Estimated by a model fitted to DFT

| compound | theory | remark | work of separation [J m⁻²] |
|---|---|---|---|
| LuIr2(100) grown on cubic GeTe(100) | ML-r2SCAN+rVV10 | this method failed a lab check: work of separation | 2.66 |
| I4/mmm Gd2BiO2(101) on P-3m1 ZrTe2(0001) | ML-r2SCAN+rVV10 | - | 0.71 |
| ZrAl3(101) grown on TaAs(101) | ML-r2SCAN+rVV10 | - | 2.94 |
| Pnma Ni2Si(101) on C2/c Cu6Sn5(001) | ML-r2SCAN+rVV10 | - | 2.61 |
| NbIr3(111) grown on Ta2C(0001) | ML-r2SCAN+rVV10 | - | 6.08 |
| Ba2Nb5O9(001) grown on AgAlS2(101) | ML-r2SCAN+rVV10 | this method failed a lab check: work of separation | 1.12 |
| TiRe(110) grown on HgF2(110) | ML-r2SCAN+rVV10 | this method failed a lab check: work of separation | 4.25 |
| Na(100) grown on BaCu2O2(112) | ML-r2SCAN+rVV10 | this method failed a lab check: work of separation | 0.88 |
| YAg(111) grown on Al4C3(0001) | ML-r2SCAN+rVV10 | this method failed a lab check: work of separation | 1.52 |
| HfTe2(0001) grown on Mo3Ge(111) | ML-r2SCAN+rVV10 | - | 1.64 |
| Ta2GaC(0001) grown on CdTe(110) | ML-r2SCAN+rVV10 | this method failed a lab check: work of separation | 2.02 |
| Ce(001)/NaCl(110) interface | ML-r2SCAN+rVV10 | this method failed a lab check: a work of adhesion's change between two substrates | 0.64 |
| Pm-3m ZrRh3(100) on Fdd2 Y3Ge5(011) | ML-r2SCAN+rVV10 | - | 4.17 |
| ZrH2(101) grown on TaRu(101) | ML-r2SCAN+rVV10 | - | 3.29 |
| P-421c Pd4Se(100) on Fd-3m LaRu2(100) | ML-r2SCAN+rVV10 | - | 3.86 |
| Cu3Au(111)/ZrSiO4(101) interface | ML-r2SCAN+rVV10 | this method failed a lab check: a work of adhesion's change between two substrates | 1.05 |
| Ni(100) grown on LaB6(111) | ML-r2SCAN+rVV10 | - | 2.98 |
| Rh2P(111) grown on GaP(110) | ML-r2SCAN+rVV10 | this method failed a lab check: work of separation | 1.62 |
| Pm-3m PrHg(100) on Cmm2 V2MoO8(010) | ML-r2SCAN+rVV10 | this method failed a lab check: work of separation | 4.44 |
| I-4 Zr3Te(110) on Pnma SrZnO2(001) | ML-r2SCAN+rVV10 | this method failed a lab check: work of separation | 3.04 |
| PdGa(100) grown on Ca2Ge(001) | ML-r2SCAN+rVV10 | this method failed a lab check: work of separation | 1.77 |
| TaB(010) grown on FeB(001) | ML-r2SCAN+rVV10 | - | 4.39 |
| MgTe(11-20) grown on SnO(001) | ML-r2SCAN+rVV10 | - | 0.22 |
| Pd(100) grown on ZrSiO4(100) | ML-r2SCAN+rVV10 | this method failed a lab check: work of separation | 1.03 |